Within ML-r2SCAN+rVV10 with HSE06 band edges, the 1L-PtTe₂/TiS₂ interface (remark: this method failed a lab check) is found to have an electron barrier height of 1.03 eV.
Within ML-r2SCAN+rVV10 with HSE06 band edges, the 1L-GeS/MoSi₂(110) interface (remark: this method failed a lab check) is found to have an electron barrier height of 0.89 eV.
the 1L-PtSe₂/CoSi₂(111) interface was studied in ML-r2SCAN+rVV10 with HSE06 band edges (remark: this method failed a lab check), where its electron barrier height equals 0.89 eV.
Within ML-r2SCAN+rVV10 with HSE06 band edges, the 1L-GaSe/VTe₂ interface (remark: this method failed a lab check) is found to have an electron barrier height of 1.42 eV.